Surrogate-model predictions

estimated HSE06 predicts that a complex of Be in place of one Al atom and Hf replacing an Al atom in alpha-Al2O3 has a binding energy with pair and constituents neutral of 6.43 eV.
estimated HSE06 gives Br on the Te site paired with substitutional P on the Cd sublattice in zinc-blende CdTe a reaction energy gain for Br_Te(+1) + P_Cd(-1) → Br_Te–P_Cd(0) of 0.85 eV.
ML-HSE06 gives the nearest-neighbour pair of substitutional Mo on the Ga site and Si substituting for O in beta-Ga2O3 (space group C2/m) (remark: shallow levels aren't counted) a +6/+5 transition level relative to the CBM (downward) of 2.97 eV.
surrogate r2SCAN gives Ru atom at an interstitial site in the +4 charge state in polar orthorhombic HfO2 a diffusion barrier of 3.21 eV.
surrogate HSE06 gives Sr on Be's site next to interstitial Na in wurtzite BeO a binding energy (positive if they attract) (Fermi level at the valence band's top) of -0.44 eV.
estimated HSE06 predicts that the 1NN complex of substitutional Sn on the B site with F at a site normally held by N in c-BN has a binding energy of the neutral pair of 3.56 eV.
ML-predicted HSE06 predicts that a complex of an extra, interstitial C atom and a N interstitial in wurtzite AlN (space group P63mc) has an energy released by the reaction C_i(0) + N_i(-1) → C_i–N_i(-1) of 2.03 eV.
ML-HSE06 gives W on In's site next to interstitial Be in zinc-blende InP (remark: shallow levels aren't counted) a ε(+1/0) referenced to the valence band edge of 1.35 eV.
surrogate HSE06 gives Te substituting for O immediately neighbouring Te substituting for O in litharge-type SnO a neutral complex dissociation energy of 0.12 eV.
ML-estimated HSE06 predicts that C substituting for Zn and the Cr interstitial side by side in sphalerite ZnTe has an energy released by the reaction C_Zn(-1) + Cr_i(0) → C_Zn–Cr_i(-1) of 1.08 eV.
ML-HSE06 gives Te on Si's site next to interstitial Fe in silicon (remark: shallow levels aren't counted) a +1/0 charge-state transition energy above the VBM of 0.89 eV.
ML-estimated HSE06 predicts that P_i(+1) in AlAs (space group F-43m) (zinc-blende) has a migration barrier of 0.87 eV.
ML-predicted HSE06 gives Cd occupying one Ge site directly beside the I-on-Ge substitution in SiGe, ordered as zinc blende (the real alloy is random) a binding energy of the -1 complex of 0.89 eV.
ML-HSE06 gives P on O's site next to Sb on Si's site in sinoite (Si2N2O) a binding energy of the complex formed via P_O(-1) + Sb_Si(-1) → P_O–Sb_Si(-2) of 0.33 eV.
ML-HSE06 gives the Sn_Ge-Y_Ge complex in quartz-type GeO2 an energy lowering upon pairing, Sn_Ge(0) + Y_Ge(-1) → Sn_Ge–Y_Ge(-1) of -0.05 eV.
ML-HSE06 gives Cl on Ge's site next to P on Ge's site in Ge-I a binding energy (positive if they attract) (Cl_Ge(0) + P_Ge(+1) → Cl_Ge–P_Ge(+1)) of 1.03 eV.